Estimated by a model fitted to DFT

formula, symmetry, case, method, result
wurtzite AlN, P6_3mc, Cl substituting for N neighboring a missing Al atom, ML-predicted DFT-HSE06, E_bind (energy released on pairing) for neutral pair from neutral constituents 9.5 eV
copper oxide Cu2O, Pn-3m, As substituting for Cu neighboring the K interstitial, ML-estimated DFT-HSE06, E_bind (energy released on pairing) for neutral pair from neutral constituents 0.24 eV
zinc-blende AsGa, F-43m, As-on-Ga antisite neighboring the F interstitial, ML-estimated DFT-HSE06, E_bind (energy released on pairing) for As_Ga (q = +2) + F_i (q = -1) -> (As_Ga–F_i) (q = +1) 0.87 eV
diamond cubic Si, Fd-3m, Sn substitutional neighboring the Mn interstitial, estimated DFT-HSE06, E_bind (energy released on pairing) for Sn_Si (q = 0) + Mn_i (q = +1) -> (Sn_Si–Mn_i) (q = +1) 0.17 eV
diamond-cubic Ge, Fd-3m, Cu on Ge's site next to interstitial H, ML-predicted DFT-HSE06, E_bind (energy released on pairing) for neutral pair from neutral constituents 1.73 eV
alpha-Al2O3, -, Y substituting for Al neighboring the K interstitial, estimated DFT-HSE06, E_bind (energy released on pairing) for Y_Al (q = 0) + K_i (q = +1) -> (Y_Al–K_i) (q = +1) 0.17 eV
quartz (O2Si), P3_221, Al substituting for Si neighboring an O interstitial, ML-predicted DFT-HSE06, E_bind (energy released on pairing) for neutral pair from neutral constituents 1.67 eV
h-BN, P6_3/mmc, Hf substituting for B neighboring the Be interstitial, ML-estimated DFT-HSE06, E_bind (energy released on pairing) for Hf_B (q = -1) + Be_i (q = 0) -> (Hf_B–Be_i) (q = -1) 1.55 eV
indium gallium zinc oxide InGaZnO4, P2/m, "Sr substituting for In neighboring Y substituting for Ga, alloy with ordered site occupancy", surrogate DFT-HSE06, E_bind (energy released on pairing) for Sr_In (q = 0) + Y_Ga (q = 0) -> (Sr_In–Y_Ga) (q = 0) 0.07 eV
anatase (O2Ti), -, missing Ti atom neighboring the Cu interstitial, ML-DFT-HSE06, E_bind (energy released on pairing) for EF = Ev + Eg/2 1.98 eV
baddeleyite (O2Zr), -, Mg substituting for Zr neighboring Sn substituting for Zr, ML-estimated DFT-HSE06, E_bind (energy released on pairing) for Mg_Zr (q = -2) + Sn_Zr (q = 0) -> (Mg_Zr–Sn_Zr) (q = -2) 0.12 eV
zinc-blende GeSi, F-43m, "P substituting for Si neighboring the Mn interstitial, alloy with ordered site occupancy", ML-predicted DFT-HSE06, E_bind (energy released on pairing) for P_Si (q = +1) + Mn_i (q = +1) -> (P_Si–Mn_i) (q = +2) -0.2 eV
β-Ga2O3, -, K substituting for Ga neighboring a missing O atom, ML-estimated DFT-HSE06, "E_bind (energy released on pairing) for n-type limit, EF = Ec 1.01 eV"
β-N4Si3, -, nitrogen divacancy, surrogate DFT-HSE06, "E_bind (energy released on pairing) for p-type limit, EF = Ev -2.07 eV"
hexagonal GaN, -, Be interstitial neighboring a Ga interstitial, ML-estimated DFT-HSE06, E_bind (energy released on pairing) for Be_i (q = +2) + Ga_i (q = +1) -> (Be_i–Ga_i) (q = +3) -0.6 eV
hexagonal GeO2, -, C substituting for Ge neighboring a missing Ge atom, ML-DFT-HSE06, E_bind (energy released on pairing) for C_Ge (q = 0) + v_Ge (q = -1) -> (C_Ge–v_Ge) (q = -1) 1.23 eV
HfO4Si, I4_1/amd, F substituting for O neighboring W substituting for Si, surrogate DFT-HSE06, E_bind (energy released on pairing) for F_O (q = -1) + W_Si (q = -2) -> (F_O–W_Si) (q = -3) 1.27 eV
zinc-blende CdTe, F-43m, Re on Cd's site next to Sb on Cd's site, estimated DFT-HSE06, "E_bind (energy released on pairing) for n-type limit, EF = Ec 0.1 eV"
zinc-blende GaSb, F-43m, W on Ga's site next to a vacancy of Ga, ML-estimated DFT-HSE06, E_bind (energy released on pairing) for W_Ga (q = +1) + v_Ga (q = -3) -> (W_Ga–v_Ga) (q = -2) 0.74 eV
4H-CSi, -, Zn substituting for C neighboring the O interstitial, ML-DFT-HSE06, E_bind (energy released on pairing) for neutral pair from neutral constituents 1.6 eV
monoclinic HfO2, P2_1/c, Ta substituting for Hf neighboring the Li interstitial, estimated DFT-HSE06, E_bind (energy released on pairing) for neutral pair from neutral constituents 0.82 eV
CuAu-I ordered As2GaIn, P-4m2, "Cd substituting for Ga neighboring I substituting for As, alloy with ordered site occupancy", surrogate DFT-HSE06, E_bind (energy released on pairing) for Cd_Ga (q = -1) + I_As (q = +2) -> (Cd_Ga–I_As) (q = +1) 0.74 eV
tetragonal rutile O2Sn, -, Ga substituting for Sn neighboring P substituting for O, ML-estimated DFT-HSE06, E_bind (energy released on pairing) for Ga_Sn (q = 0) + P_O (q = +5) -> (Ga_Sn–P_O) (q = +5) 2.97 eV
fluorite CaF2, -, Si substituting for Ca neighboring Sr substituting for Ca, ML-predicted DFT-HSE06, E_bind (energy released on pairing) for Si_Ca (q = 0) + Sr_Ca (q = 0) -> (Si_Ca–Sr_Ca) (q = 0) 0.27 eV